Note: every value here is a machine-learned estimate of the named method's result; none was calculated or measured. Some random noise has been added.

We report the ML-estimated r2SCAN solute segregation energy (energy with the dopant at its preferred interface site less that with it in the semiconductor) for a single O interstitial at the junction of ScAl3 and SiGe(001) (remark: an idealized interface) as -1.9 eV.
With exchange and correlation described by ML-estimated r2SCAN, the work of separation for Bi(0001) deposited over Cl at 8.7 atoms per nm² on MgB-ended MgB2(10-14) (aluminium diboride structure) (remark: not checked against measurements) is 0.14 J/m2.
The value we adopt for the ML-estimated HSE06 association energy (energy released on pairing, with all species neutral) of the H interstitial directly beside one Zn atom in an interstitial position in MoS2 (P63/mmc) is 1.2 eV.
With the ML-estimated r2SCAN functional, the relaxed work of separation (impurity left on the energetically preferred surface) for the In(101)-on-MoB2(10-14) (rhombohedral MoB2 structure) interface carrying a sheet density of 1.4e15 N atoms per cm² (remark: not checked against measurements) works out to 1.1 J/m².
Property: bulk-to-interface transfer energy (dopant energy at the best interface site minus that in the semiconductor); system: interstitial Na at the junction of TaB2 and Si(001) (remark: an idealized interface); ML-estimated r2SCAN value: -2.4 eV.
[ML-estimated r2SCAN] The work of separation for a film of Sn(100) on tugarinovite-type MoO2(010) with 1 ML of B at the interface (remark: not checked against measurements) is 0.1 J/m².
